Machine-learning estimates, not calculations

Compound  Space group  System  Functional  Result
diamond-cubic Ge  -  P on Ge's site next to interstitial Mn  ML-HSE06  pair binding energy (P_Ge(+1) + Mn_i(0) → P_Ge–Mn_i(+1)) 0.16 eV
4H-SiC  -  single H interstitial in the first coordination shell of Ni at a site normally held by Si  ML-HSE06  binding energy for all-neutral constituents 2.97 eV
monoclinic ZrO2  P21/c  nearest-neighbor pair of a Mn atom at an interstitial site and a V_Zr vacancy  ML-estimated HSE06  energy lowering upon pairing, v_Zr(-4) + Mn_i(0) → v_Zr–Mn_i(-4) 1.39 eV
zinc-blende GaP  -  O_P-Sr_Ga pair  ML-predicted HSE06  binding energy associated with O_P(0) + Sr_Ga(-1) → O_P–Sr_Ga(-1) 1.41 eV
fluorite CaF2  -  complex of Nb at a Ca site and O replacing a F atom  ML-estimated HSE06  binding energy (positive if they attract) (Nb_Ca(+1) + O_F(-1) → Nb_Ca–O_F(0)) 1.22 eV
C  Fd-3m  Cl_i-Li_i complex  surrogate HSE06  binding energy (positive if they attract) (Cl_i(0) + Li_i(+1) → Cl_i–Li_i(+1)) 1.56 eV
rhombohedral LaAlO3  R-3c  Ge_La-H_i pair  surrogate HSE06  binding energy in the neutral charge state 3.43 eV
monoclinic HfO2  -  O-on-Hf substitution and substitutional Sn on the Hf site on neighbouring sites  estimated HSE06  binding energy (positive if they attract) (O_Hf(-4) + Sn_Hf(-2) → O_Hf–Sn_Hf(-6)) -0.34 eV
wurtzite GaN  P63mc  Sn on Ga's site next to interstitial vanadium (V, which isn't a vacancy)  surrogate hybrid DFT (HSE06)  binding energy of the complex (n-type limit, EF = Ec, positive = bound) 0.37 eV
diamond cubic Si  Fd-3m  complex of an interstitial Cl atom and substitutional Pd on the Si site at nearest-neighbour separation  ML-HSE06  complex binding energy with E_F at the valence band's top 0.57 eV
zinc-blende CdTe  -  Mg_Cd substitutional defect immediately neighbouring substitutional F on the Te site  estimated HSE06  binding energy of the pair in charge state +1 0.34 eV
bixbyite Sc2O3  -  Mo occupying one Sc site directly beside Mg on the Sc sublattice  estimated HSE06  binding energy (Fermi level at mid-gap) 0.37 eV
w-AlN  -  Mn_Al-Zn_Al pair  ML-predicted HSE06  binding energy (attraction positive) for Mn_Al(+1) + Zn_Al(0) → Mn_Al–Zn_Al(+1) 0.92 eV
CuAu-I ordered InGaAs2  P-4m2  complex of substitutional W on the In site and an interstitial Cu atom at nearest-neighbour separation, an ordered alloy  estimated HSE06  binding energy for W_In(+1) + Cu_i(+1) + 2 e⁻ → W_In–Cu_i(0) 0.03 eV
zinc-blende InP  -  1NN complex of Sc at a site normally held by In with substitutional Sn on the In site  ML-estimated HSE06  binding energy (positive if they attract) (Sc_In(0) + Sn_In(+1) → Sc_In–Sn_In(+1)) -0.01 eV
zircon-type HfSiO4  -  arsenic at an oxygen site next to phosphorus substituting for silicon  surrogate HSE06  reaction energy gain for As_O(-1) + P_Si(-3) → As_O–P_Si(-4) 0.39 eV
zinc-blende GaAs  F-43m  H atom at an interstitial site beside Be in place of one Ga atom  estimated HSE06  pair binding energy for a Fermi level at the valence band's top 0.74 eV
cubic AlAs  -  nearest-neighbor pair of a H_i interstitial and a Ba atom occupying an Al site  ML-estimated HSE06  Fermi-level-dependent binding energy at mid-gap 1.09 eV
hexagonal La2O3  P-3m1  interstitial H next to a single Si atom replacing La  ML-HSE06  binding energy (positive if they attract) (Si_La(+1) + H_i(-1) → Si_La–H_i(0)) 1.08 eV
bulk hexagonal BN  -  nearest-neighbor pair of substitutional S on the N sublattice and Cd substituting for B  ML-predicted HSE06  binding energy (attraction positive) for Cd_B(-1) + S_N(0) → Cd_B–S_N(-1) 1.16 eV
wurtzite BeO  P63mc  nearest-neighbor pair of a Co atom at an interstitial site and substitutional F on the O sublattice  ML-predicted HSE06  defect-pair binding energy for F_O(+1) + Co_i(0) → F_O–Co_i(+1) 0.84 eV
β-Ga2O3  -  Fe in place of one Ga atom next to substitutional Ti on the Ga sublattice  ML-estimated HSE06  stabilization energy of the pair in Fe_Ga(0) + Ti_Ga(0) → Fe_Ga–Ti_Ga(0) 0.29 eV
InGaZnO4  P2/m  Li_Ga-Nb_In complex, an ordered alloy  surrogate HSE06  fixed-charge binding energy for Li_Ga(0) + Nb_In(+2) → Li_Ga–Nb_In(+2) 0.29 eV
bulk 2H-MoS2  -  single Cu interstitial as a nearest neighbour of one O atom in place of a host S atom  estimated HSE06  binding energy of the 0 complex 0.23 eV